Surrogate-model predictions for known or invented materials (not first-principles results)

[ML-r²SCAN+rVV10 with HSE06 band edges] MgAl₂C₂ (0001) [P-3m1] grown on GaN (10-10) [P6₃mc], lattice match 2: valence offset (film less substrate) = 1.6 eV
[ML-r²SCAN+rVV10 with HSE06 band edges] Fm-3m LiI(110) on P63/mmc MoSe2(0001): valence offset (film less substrate) = -0.9 eV
[ML-r²SCAN+rVV10 with HSE06 band edges] ZrO₂ (100) [Pca2₁] grown on K₂HgO₂ (001) [I4/mmm]: valence offset (film less substrate) = -2.4 eV
[ML-r²SCAN+rVV10 with HSE06 band edges] P61 In2Se3(10-10) on Pnma LaLuO3(111): valence offset (film less substrate) = 1.0 eV
[ML-r²SCAN+rVV10 with HSE06 band edges] SrP (10-10) [P-62m] grown on Ba₃P₂O₈ (0001) [R-3m]: valence offset (film less substrate) = 4.6 eV
[ML-r²SCAN+rVV10 with HSE06 band edges] P-3m1 MgI2(0001) on Pnma ScAlO3(110): valence offset (film less substrate) = 0.6 eV
[ML-r²SCAN+rVV10 with HSE06 band edges] CaIn₂P₂ (0001) [P6₃/mmc] grown on Bi₂Al₄O₉ (010) [Pbam]: valence offset (film less substrate) = 2.8 eV
[ML-r²SCAN+rVV10 with HSE06 band edges] InSb (100) [F-43m] grown on SnTe (110) [Fm-3m], lattice match 2: valence offset (film less substrate) = -0.2 eV
[ML-r²SCAN+rVV10 with HSE06 band edges] GaN (11-20) [P6₃mc] grown on BeF₂ (10-10) [P3₁21]: valence offset (film less substrate) = 4.4 eV
[ML-r²SCAN+rVV10 with HSE06 band edges] La₂O₃ (01-11) [P-3m1] grown on K₂PdCl₄ (001) [P4/mmm]: valence offset (film less substrate) = 0.4 eV
[ML-r²SCAN+rVV10 with HSE06 band edges] SiC (110) [F-43m] grown on TiS₃ (001) [P2₁/m]: valence offset (film less substrate) = -0.7 eV
[ML-r²SCAN+rVV10 with HSE06 band edges] Cmce KO(110) on Fm-3m CaF2(110): valence offset (film less substrate) = 4.5 eV
[ML-r²SCAN+rVV10 with HSE06 band edges] BAs (110) [F-43m] grown on KBr (100) [Fm-3m]: valence offset (film less substrate) = 1.3 eV
[ML-r²SCAN+rVV10 with HSE06 band edges] Fm-3m MgSe(100) on P42/nmc ZrO2(100): valence offset (film less substrate) = 2.8 eV
[ML-r²SCAN+rVV10 with HSE06 band edges] As₂O₅ (100) [P2₁2₁2₁] grown on Sr₄As₂O (001) [I4/mmm]: valence offset (film less substrate) = -3.6 eV
[ML-r²SCAN+rVV10 with HSE06 band edges] C (100) [Fd-3m] grown on Ba₂PdF₆ (111) [Cmce]: valence offset (film less substrate) = 0.8 eV